These calculated values have been blurred a little, so none is exact

Crystal	Space group	System	Functional	Result
sapphire (Al$_{2}$O$_{3}$)	-	Ga$_\text{Al}$–H$_\text{i}$ complex	approximate HSE06 hybrid DFT	(+1/-1) level relative to the valence band maximum 5.72 eV
HfO$_{2}$	#29	Zr$_\text{Hf}$–H$_\text{i}$ complex	approximate HSE06 hybrid DFT	E$_{bind}$ (energy released on pairing) for (Zr$_\text{Hf}$–H$_\text{i}$)$^{+1}$ formed from Zr$_\text{Hf}^{0}$ + H$_\text{i}^{+1}$ -0.19 eV